Properties predicted by machine learning for real and hypothetical materials.

[ML-r2SCAN+rVV10] RbAsH2F8 in C2/m: predicted energy band gap = 6.31 eV
[ML-r2SCAN meta-GGA] titanite (CaTiSiO5) in C2/c: electron effective mass = 1.84 m₀